Values estimated by a neural network (not simulated directly)

Q: What does ML-r2SCAN meta-GGA give for Gd4Lu6Cu2Ru3O25 in P21/c (remark: without LO-TO splitting)?
A: The highest zone-center phonon is 726 cm-1.

Q: What does ML-r2SCAN+rVV10 give for Fr2ThSe3 in C2/m (remark: without LO-TO splitting)?
A: The highest zone-center phonon is 177 cm-1.

Q: What does ML-r2SCAN+rVV10 give for monoclinic Sr2EuBr6 in P21/c (remark: without LO-TO splitting)?
A: The highest zone-center phonon is 163 cm-1.

Q: What does ML-HSE06 hybrid DFT give for tetragonal ScSbS3 in I41/amd (remark: without LO-TO splitting)?
A: The highest zone-center phonon is 353 cm-1.

Q: What does ML-r2SCAN meta-GGA give for rhombohedral In3GaO6 in R3 (remark: without LO-TO splitting)?
A: The highest zone-center phonon is 627 cm-1.

Task: estimate the ML-r2SCAN meta-GGA result for Sr4Mn2Ni3W3O18 in Pnna (remark: without LO-TO splitting).
Answer: highest zone-center phonon 856 cm-1

Task: estimate the ML-r2SCAN meta-GGA result for orthorhombic Rb2Ba3RuO22 in Pnma (remark: without LO-TO splitting).
Answer: highest zone-center phonon 1315 cm-1

Q: What does ML-r2SCANh give for triclinic Ba3Mg2Be6Cd4As10 in P-1 (remark: without LO-TO splitting)?
A: The highest zone-center phonon is 497 cm-1.

Task: estimate the ML-r2SCAN+U result for orthorhombic CoNiSn2Ge2O8 in Imma (remark: without LO-TO splitting).
Answer: highest zone-center phonon 714 cm-1

Q: What does ML-r2SCAN meta-GGA give for hexagonal La3WO6(BO3) in P63 (remark: without LO-TO splitting)?
A: The highest zone-center phonon is 1319 cm-1.

Task: estimate the ML-r2SCAN meta-GGA result for orthorhombic SrLaCoFeO6 in Ibam (remark: without LO-TO splitting).
Answer: highest zone-center phonon 634 cm-1

Task: estimate the ML-r2SCAN+rVV10 result for monoclinic FrP2 in P21/c (remark: without LO-TO splitting).
Answer: highest zone-center phonon 484 cm-1

Q: What does ML-r2SCAN meta-GGA give for orthorhombic Zr3NiGe2 in Pnma (remark: without LO-TO splitting)?
A: The highest zone-center phonon is 273 cm-1.

Task: estimate the ML-r2SCAN+U result for triclinic CaVO3 in P-1 (remark: without LO-TO splitting).
Answer: highest zone-center phonon 772 cm-1

Q: What does ML-r2SCAN meta-GGA give for rhombohedral Ba2Hf7O16 in R-3 (remark: without LO-TO splitting)?
A: The highest zone-center phonon is 777 cm-1.

Task: estimate the ML-r2SCAN meta-GGA result for hexagonal AlFe6Sn6 in P6/mmm (remark: without LO-TO splitting).
Answer: highest zone-center phonon 288 cm-1

Q: What does ML-r2SCAN+rVV10 give for TiTeAu2O2F14 in I-42m (remark: without LO-TO splitting)?
A: The highest zone-center phonon is 1211 cm-1.

Task: estimate the ML-r2SCAN meta-GGA result for tetragonal Rb4Np2Si3Pt6O21 in P4mm (remark: without LO-TO splitting).
Answer: highest zone-center phonon 991 cm-1

Q: What does ML-r2SCAN0 give for orthorhombic Ni3MgO4 in Cmmm (remark: without LO-TO splitting)?
A: The highest zone-center phonon is 578 cm-1.

Task: estimate the ML-r2SCAN+rVV10 result for ZnCd3Te4 in Amm2 (remark: without LO-TO splitting).
Answer: highest zone-center phonon 172 cm-1

Q: What does ML-r2SCAN+rVV10 give for orthorhombic Cs2Rb4Mn3Se9 in Cmm2 (remark: without LO-TO splitting)?
A: The highest zone-center phonon is 322 cm-1.

Q: What does ML-r2SCAN+rVV10 give for rhombohedral KYTe2 in R-3m (remark: without LO-TO splitting)?
A: The highest zone-center phonon is 176 cm-1.

Q: What does ML-r2SCAN+U give for Li2WO4 in C2/m (remark: without LO-TO splitting)?
A: The highest zone-center phonon is 891 cm-1.

Q: What does ML-r2SCANh give for monoclinic HgTeO4 in C2/c (remark: without LO-TO splitting)?
A: The highest zone-center phonon is 788 cm-1.

Q: What does ML-HSE06 hybrid DFT give for TiO(SO4) in Pnma (remark: without LO-TO splitting)?
A: The highest zone-center phonon is 1300 cm-1.

Q: What does ML-r2SCAN+rVV10 give for hexagonal FeS in P63mc (remark: without LO-TO splitting)?
A: The highest zone-center phonon is 337 cm-1.

Q: What does ML-r2SCAN meta-GGA give for tetragonal ScHf2Ge2 in P4/mbm (remark: without LO-TO splitting)?
A: The highest zone-center phonon is 274 cm-1.

Q: What does ML-r2SCAN+rVV10 give for triclinic C24H26N4O6S2 in P-1 (remark: without LO-TO splitting)?
A: The highest zone-center phonon is 3250 cm-1.

Task: estimate the ML-r2SCAN meta-GGA result for SrNb2O6 in Pnma (remark: without LO-TO splitting).
Answer: highest zone-center phonon 897 cm-1

Q: What does ML-r2SCAN+U give for tetragonal Sr2Fe2As4O11 in I4/mcm (remark: without LO-TO splitting)?
A: The highest zone-center phonon is 861 cm-1.

Task: estimate the ML-r2SCAN meta-GGA result for orthorhombic PbGaO(BO3) in Pnma (remark: without LO-TO splitting).
Answer: highest zone-center phonon 1330 cm-1

Task: estimate the ML-r2SCAN meta-GGA result for monoclinic Ti6WO15 in P21/m (remark: without LO-TO splitting).
Answer: highest zone-center phonon 920 cm-1